Estimates for ideal, clean interfaces

Crystal	Method	Remark	Work of separation [J/m²]
film of cubic Cu₃TaSe₄(110) on monoclinic BiO₂(100)	estimated r²SCAN+rVV10	-	0.8
Cr(110) deposited on MoB(110) (α-MoB type)	estimated r²SCAN+rVV10	this method has passed no lab check, and failed one on pairs that react	3.9
film of cubic SrPd₂(100) on orthorhombic Bi₂Al₄O₉(100)	estimated r²SCAN+rVV10	this method failed a lab check: work of separation	2.2
film of orthorhombic ZrO₂(100) on 4H SiC(112̄0)	estimated r²SCAN+rVV10	-	3.6
film of tetragonal FeNi(001) on cubic TiC(100)	estimated r²SCAN+rVV10	-	3.6
film of orthorhombic K₂PtS₂(011) on cubic BAs(110)	estimated r²SCAN+rVV10	-	0.3
P63/mmc Ti3AlC2(0001) on I4/mmm La2BiO2(103)	estimated r²SCAN+rVV10	-	2.5
film of cubic LaSe(100) on tetragonal LaSF(001)	estimated r²SCAN+rVV10	this method failed a lab check: work of separation	0.7
film of trigonal SrZn₂As₂(101̄1) on cubic Y₃Al₅O₁₂(110)	estimated r²SCAN+rVV10	-	1.3
I4/mmm BaO2(001) on I-42d CuGaSe2(110)	estimated r²SCAN+rVV10	-	0.5
film of cubic NiMnSb(111) on trigonal Pd₃P₂S₈(0001)	estimated r²SCAN+rVV10	this method failed a lab check: work of separation	1.9
film of tetragonal PdS(100) on cubic TiPtSn(110)	estimated r²SCAN+rVV10	-	2.5
film of tetragonal SrNb₄O₆(001) on cubic CoAl₂O₄(100)	estimated r²SCAN+rVV10	this method failed a lab check: work of separation	2.5
film of rhombohedral AlF₃(101̄1) on tetragonal ScPO₄(110)	estimated r²SCAN+rVV10	-	1.4
Co(0001) deposited on HfSi(111) (FeB type)	estimated r²SCAN+rVV10	this method has passed no lab check, and failed one on pairs that react	3.6
film of tetragonal In(101) on orthorhombic MgNb₂O₆(100)	estimated r²SCAN+rVV10	this method failed a lab check: work of separation	0.9